Surrogate-model predictions

When TiSi<sub>2</sub>(001) (C54 structure) with a Pb(001) overlayer is calculated with ML-r²SCAN+rVV10 (remark: this method has passed no lab check, and failed one on pairs that react), the ideal work of separation (W<sub>sep</sub>) is 1.28 J/m². When a Mo<sub>3</sub>Ge(100)/CaSO<sub>4</sub>(010) stack is calculated with ML-r²SCAN+rVV10 (remark: this method failed a lab check: work of separation), the separation work is 0.71 J/m². We ran ML-r²SCAN+rVV10 on Fm-3m LaTe(100) on C2/m Ni3Sn4(001) and found that its separation work is 1.39 J/m². We ran ML-r²SCAN+rVV10 on Pm-3m Cu3Au(110) on Fm-3m LiBr(100) (remark: this method failed a lab check: work of separation) and found that its separation work is 0.53 J/m². When a K<sub>2</sub>SnCl<sub>6</sub>(111)/RbNdO<sub>2</sub>(0001) stack is calculated with ML-r²SCAN+rVV10, the separation work is 0.63 J/m². When a Hf<sub>3</sub>Si<sub>2</sub>(110)/Bi<sub>12</sub>SiO<sub>20</sub>(110) stack is calculated with ML-r²SCAN+rVV10 (remark: this method failed a lab check: work of separation), the separation work is 3.64 J/m². When a Gd<sub>2</sub>BiO<sub>2</sub>(001)/Pa(110) stack is calculated with ML-r²SCAN+rVV10, the separation work is 3.09 J/m². We ran ML-r²SCAN+rVV10 on a tetragonal YSi<sub>2</sub>(001)/MgO<sub>2</sub>H<sub>2</sub>(0001) stack (remark: this method failed a lab check: work of separation) and found that its separation work is 0.46 J/m². We ran ML-r²SCAN+rVV10 on TiSi<sub>2</sub>(001) (C54 structure) with a Ce(111) overlayer (remark: this method has passed no lab check, and failed one on pairs that react) and found that its ideal work of separation (W<sub>sep</sub>) is 2.75 J/m². We ran ML-r²SCAN+rVV10 on a CaZn<sub>2</sub>As<sub>2</sub>(0001)/GeS(001) stack and found that its separation work is 0.4 J/m². We ran ML-r²SCAN+rVV10 on I4/mcm SrS2(112) on F-43m NbFeSb(110) and found that its separation work is 2.33 J/m². When a CuTe(001)/SnSe(100) (Pnma) stack is calculated with ML-r²SCAN+rVV10 (remark: this method failed a lab check: work of separation), the separation work is 0.35 J/m².